Estimates for ideal, clean interfaces

Crystal; Theory; Remark; Work of separation [J/m²]
FePd(001)/LaNi₂(111) interface; estimated r2SCAN+rVV10; -; 3.02
P63/mmc CuScO2(10-10) on Fm-3m AgBr(100); estimated r2SCAN+rVV10; -; 0.57
HoHg(110)/WSe₂(0001) interface; estimated r2SCAN+rVV10; this method failed a lab check: work of separation; 0.99
RbN₃(001)/KCl(100) interface; estimated r2SCAN+rVV10; -; 0.28
CuBS₂(110)/monoclinic Al₂O₃(100) interface; estimated r2SCAN+rVV10; -; 0.33
Pm-3m ScAl3(111) on P63/mmc Na3As(10-10); estimated r2SCAN+rVV10; this method failed a lab check: work of separation; 0.71
V₂GaC(0001)/WO₃(001) interface; estimated r2SCAN+rVV10; this method failed a lab check: work of separation; 2.33
In(001)/NbO(110) interface; estimated r2SCAN+rVV10; -; 1.63